# A fitted model's guesses (not simulated directly)

ML-r²SCAN run on a-HfO2 covered by Sc3Si (remark: a learned potential made the glass; this method failed a lab check) finished: effective work function = 3.33 eV
ML-r²SCAN run on Ba3Tl on amorphous SiO2 (remark: a learned potential made the glass; this method failed a lab check) finished: effective work function = 2.79 eV